Neural-network predictions for real and hypothetical materials.

formula; theory; remark; result
SrHfO3/LaScO3 on SrTiO3(001); an ML model of a dielectric-dependent hybrid + SOC; this method failed a lab check; valence band offset ΔE_v (positive if lower in LaScO3) -0.54 eV
Sr0.5Ca0.5Zr0.75Hf0.25O3/SrZr0.25Sn0.75O3 on KTaO3(001); an ML model of a dielectric-dependent hybrid + SOC; this method failed a lab check; valence band offset ΔE_v (positive if lower in SrZr0.25Sn0.75O3) 0.19 eV
Ca0.5Pb0.5Zr0.75Sn0.25O3/NaTa0.5Sb0.5O3 interface, strained to BaSnO3 (001); an ML model of a dielectric-dependent hybrid + SOC; this method failed a lab check; valence band offset ΔE_v (positive if lower in NaTa0.5Sb0.5O3) 1.05 eV
La0.5Bi0.5Al0.75Sc0.25O3/PbSnO3 on BaSnO3(001); an ML model of a dielectric-dependent hybrid + SOC; this method failed a lab check; valence band offset ΔE_v (positive if lower in PbSnO3) -0.19 eV
Ba0.5Pb0.5TiO3/AgTa0.5Nb0.5O3 interface, strained to KTa0.5Nb0.5O3 (001); an ML model of a dielectric-dependent hybrid + SOC; this method failed a lab check; valence band offset ΔE_v (positive if lower in AgTa0.5Nb0.5O3) 0.19 eV
KTa0.75Sb0.25O3/lanthanum scandate interface, strained to KTaO3 (001); an ML model of a dielectric-dependent hybrid + SOC; this method failed a lab check; valence band offset ΔE_v (positive if lower in LaScO3) -0.38 eV
β-Al0.5Ga1.5O3/β-AlIn0.5Ga0.5O3 interface, strained to β-Ga2O3 (010); an ML model of a dielectric-dependent hybrid + SOC; this method failed a lab check; valence band offset ΔE_v (positive if lower in β-AlIn0.5Ga0.5O3) 0.12 eV
silver tantalate/KTa0.25Sb0.75O3 interface, strained to KNbO3 (001); an ML model of a dielectric-dependent hybrid + SOC; this method failed a lab check; valence band offset ΔE_v (positive if lower in KTa0.25Sb0.75O3) 0.93 eV
Ba0.5Sr0.5Zr0.75Hf0.25O3/SrSnO3 on Ba0.5Sr0.5Zr0.75Hf0.25O3(001); an ML model of a dielectric-dependent hybrid + SOC; this method failed a lab check; valence band offset ΔE_v (positive if lower in SrSnO3) 0.11 eV
PbZr0.5Ti0.5O3/potassium niobate interface, strained to SrZrO3 (001); an ML model of a dielectric-dependent hybrid + SOC; this method failed a lab check; valence band offset ΔE_v (positive if lower in KNbO3) 0.53 eV
NaTa0.25Sb0.75O3/LaAl0.5Sc0.5O3 interface, strained to SrHf0.25Ti0.75O3 (001); an ML model of a dielectric-dependent hybrid + SOC; this method failed a lab check; valence band offset ΔE_v (positive if lower in LaAl0.5Sc0.5O3) -0.55 eV
KSbSe3/Sr0.5Pb0.5Sn0.75Ge0.25O3 on SrTiO3(001); an ML model of a dielectric-dependent hybrid + SOC; this method failed a lab check; valence band offset ΔE_v (positive if lower in Sr0.5Pb0.5Sn0.75Ge0.25O3) -0.41 eV
KTa0.5Nb0.5O3/lead zirconate interface, strained to Ba0.5Sr0.5Zr0.25Ti0.75O3 (001); an ML model of a dielectric-dependent hybrid + SOC; this method failed a lab check; valence band offset ΔE_v (positive if lower in PbZrO3) -0.85 eV
β-Al1.25In0.25Ga0.5O3/β-Al1.5Ga0.5O3 interface, strained to β-Al0.25Ga1.75O3 (−201); an ML model of a dielectric-dependent hybrid + SOC; this method failed a lab check; valence band offset ΔE_v (positive if lower in β-Al1.5Ga0.5O3) 0.29 eV
Sr0.5Pb0.5TiO3/Ba0.5Sr0.5Ti0.25Ge0.75O3 interface, strained to La0.5Y0.5ScO3 (001); an ML model of a dielectric-dependent hybrid + SOC; this method failed a lab check; valence band offset ΔE_v (positive if lower in Ba0.5Sr0.5Ti0.25Ge0.75O3) 0.79 eV
potassium tantalate/strontium hafnate interface, strained to AgNbO3 (001); an ML model of a dielectric-dependent hybrid + SOC; this method failed a lab check; valence band offset ΔE_v (positive if lower in SrHfO3) 0.10 eV
lead titanate/sodium niobate interface, strained to KNbO3 (001); an ML model of a dielectric-dependent hybrid + SOC; this method failed a lab check; valence band offset ΔE_v (positive if lower in NaNbO3) 1.00 eV
potassium tantalate/LaGa0.5Sc0.5O3 interface, strained to BiInO3 (001); an ML model of a dielectric-dependent hybrid + SOC; this method failed a lab check; valence band offset ΔE_v (positive if lower in LaGa0.5Sc0.5O3) 0.12 eV
β-Al0.25In0.5Ga1.25O3/β-In0.25Ga1.75O3 interface, strained to β-Ga2O3 (001); an ML model of a dielectric-dependent hybrid + SOC; this method failed a lab check; valence band offset ΔE_v (positive if lower in β-In0.25Ga1.75O3) 0.17 eV
calcium hafnate/Ba0.5Ca0.5TiO3 interface, strained to YScO3 (001); an ML model of a dielectric-dependent hybrid + SOC; this method failed a lab check; valence band offset ΔE_v (positive if lower in Ba0.5Ca0.5TiO3) -0.65 eV
YInO3/LaAl0.5Sc0.5O3 on Sr0.5Pb0.5SnO3(001); an ML model of a dielectric-dependent hybrid + SOC; this method failed a lab check; valence band offset ΔE_v (positive if lower in LaAl0.5Sc0.5O3) 0.12 eV
Ba0.5Sr0.5ZrO3/lanthanum lutetium oxide interface, strained to NdScO3 (001); an ML model of a dielectric-dependent hybrid + SOC; this method failed a lab check; valence band offset ΔE_v (positive if lower in LaLuO3) -0.93 eV
β-Al0.75In0.5Ga0.75O3/β-AlIn0.25Ga0.75O3 interface, strained to β-In0.25Ga1.75O3 (001); an ML model of a dielectric-dependent hybrid + SOC; this method failed a lab check; valence band offset ΔE_v (positive if lower in β-AlIn0.25Ga0.75O3) 0.18 eV
Sr0.5Pb0.5SnO3/LaSc0.5Lu0.5O3 on Ca0.5Pb0.5SnO3(001); an ML model of a dielectric-dependent hybrid + SOC; this method failed a lab check; valence band offset ΔE_v (positive if lower in LaSc0.5Lu0.5O3) 0.12 eV